Surrogate-model predictions

ML-estimated HSE06 predicts that interstitial C next to interstitial Fe in wurtzite GaN in P63mc (remark: shallow levels aren't counted) has a triple donor level (+2/+3) above E<sub>v</sub> of 0.07 eV.
ML-HSE06 gives Ag on C's site next to Co on C's site in 4H-SiC in P63mc (remark: shallow levels aren't counted) a triple donor level (+2/+3) above E<sub>v</sub> of 0.07 eV.
ML-estimated HSE06 predicts that the complex formed by Y substituting for Hf and N in an interstitial position (Y<sub>Hf</sub>–N<sub>i</sub>) in monoclinic HfO<sub>2</sub> in P2<sub>1</sub>/c, no. 14 (remark: shallow levels aren't counted) has a double donor level (+1/+2) above E<sub>v</sub> of 1.24 eV.
surrogate HSE06 predicts that the complex formed by Ag substituting for Y and Ca substituting for Y (AgY–CaY) in C-type Y<sub>2</sub>O<sub>3</sub> (remark: shallow levels aren't counted) has a triple acceptor level (-3/-2) above E<sub>v</sub> of 2.17 eV.
estimated HSE06 gives the complex formed by Li substituting for Si and Y substituting for Si (LiSi–YSi) in α-quartz SiO<sub>2</sub> in P3<sub>2</sub>21, no. 154 (remark: shallow levels aren't counted) a triple acceptor level (-3/-2) above E<sub>v</sub> of 5.33 eV.
ML-estimated HSE06 predicts that the complex formed by Mg substituting for Zn and H in an interstitial position (Mg<sub>Zn</sub>–H<sub>i</sub>) in zinc-blende ZnS (remark: shallow levels aren't counted) has a transition level (-1/+1) above E<sub>v</sub> of 2.16 eV.
surrogate HSE06 predicts that the complex formed by N substituting for O and Zn substituting for Ge (NO–ZnGe) in α-quartz GeO<sub>2</sub> (remark: shallow levels aren't counted) has a double donor level (+1/+2) above E<sub>v</sub> of 1.52 eV.
ML-estimated HSE06 predicts that a vacancy of Zn next to interstitial C in zinc-blende ZnSe in F-43m (remark: shallow levels aren't counted) has an acceptor level (-1/0) above E<sub>v</sub> of 1.51 eV.
ML-HSE06 gives the complex formed by Nb substituting for Zr and S substituting for O (NbZr–SO) in baddeleyite (ZrO<sub>2</sub>) (remark: shallow levels aren't counted) a transition level (+3/+5) above E<sub>v</sub> of 1.28 eV.
estimated HSE06 gives the complex formed by Ba substituting for In and Mg substituting for In (BaIn–MgIn) in bixbyite In<sub>2</sub>O<sub>3</sub> (remark: shallow levels aren't counted) an acceptor level (-1/0) above E<sub>v</sub> of 1.27 eV.
ML-estimated HSE06 gives the complex formed by Mn substituting for Ti and Te substituting for O (MnTi–TeO) in anatase (TiO<sub>2</sub>) (remark: shallow levels aren't counted) an acceptor level (-1/0) above E<sub>v</sub> of 2.3 eV.
ML-estimated HSE06 predicts that the complex formed by Lu substituting for Al and Cl in an interstitial position (Lu<sub>Al</sub>–Cl<sub>i</sub>) in theta-Al<sub>2</sub>O<sub>3</sub> (remark: shallow levels aren't counted) has a donor level (0/+1) above E<sub>v</sub> of 2.32 eV.
ML-predicted HSE06 predicts that Be on La's site next to Zn on La's site in hexagonal La2O3 in P-3m1 (remark: shallow levels aren't counted) has a transition level (-2/0) above E<sub>v</sub> of 1.33 eV.
estimated HSE06 gives the complex formed by Pt at a substitutional site and Cl in an interstitial position (Pt<sub>Si</sub>–Cl<sub>i</sub>) in Si-I (remark: shallow levels aren't counted) a donor level (0/+1) above E<sub>v</sub> of 0.58 eV.
ML-HSE06 predicts that the complex formed by Fe substituting for Si and Li substituting for Si (FeSi–LiSi) in β-Si<sub>3</sub>N<sub>4</sub> (remark: shallow levels aren't counted) has a transition level (-5/-4) above E<sub>v</sub> of 5.03 eV.
estimated HSE06 predicts that N on O's site next to a vacancy of O in wurtzite BeO in P63mc (remark: shallow levels aren't counted) has a double donor level (+1/+2) above E<sub>v</sub> of 1.32 eV.
ML-HSE06 predicts that the complex formed by P substituting for O and Na in an interstitial position (P<sub>O</sub>–Na<sub>i</sub>) in monoclinic ordered Hf<sub>0.5</sub>Zr<sub>0.5</sub>O<sub>2</sub> in Pc, no. 7 (long-range-ordered alloy) (remark: shallow levels aren't counted) has a transition level (+2/+4) above E<sub>v</sub> of 2.32 eV.
ML-HSE06 gives the complex formed by W substituting for Cu and Zr substituting for Cu (WCu–ZrCu) in cuprite Cu<sub>2</sub>O (remark: shallow levels aren't counted) a donor level (0/+1) above E<sub>v</sub> of 1.29 eV.
ML-predicted HSE06 predicts that the complex formed by Be substituting for In and a vacant Zn site (BeIn–VZn) in monoclinic InGaZnO<sub>4</sub> in P2/m, no. 10 (long-range-ordered alloy) (remark: shallow levels aren't counted) has a donor level (0/+1) above E<sub>v</sub> of 0.86 eV.
surrogate HSE06 gives Ga on S's site next to N on S's site in 2H-WS2 in P63/mmc (remark: shallow levels aren't counted) a donor level (0/+1) above E<sub>v</sub> of 0.07 eV.
ML-estimated HSE06 gives the complex formed by Si substituting for B and W substituting for B (SiB–WB) in h-BN (remark: shallow levels aren't counted) an acceptor level (-1/0) above E<sub>v</sub> of 4.39 eV.
ML-predicted HSE06 gives the complex formed by Be substituting for Al and Cd substituting for Al (BeAl–CdAl) in w-AlN (remark: shallow levels aren't counted) an acceptor level (-1/0) above E<sub>v</sub> of 0.9 eV.
ML-HSE06 predicts that the complex formed by a vacant O site and Li in an interstitial position (Va<sub>O</sub>–Li<sub>i</sub>) in beta-Ga<sub>2</sub>O<sub>3</sub> in C2/m, no. 12 (remark: shallow levels aren't counted) has a transition level (+1/+3) above E<sub>v</sub> of 2.39 eV.
ML-HSE06 gives the complex formed by Li substituting for Ga and Si substituting for As (LiGa–SiAs) in zinc-blende GaAs in F-43m, no. 216 (remark: shallow levels aren't counted) an acceptor level (-1/0) above E<sub>v</sub> of 0.15 eV.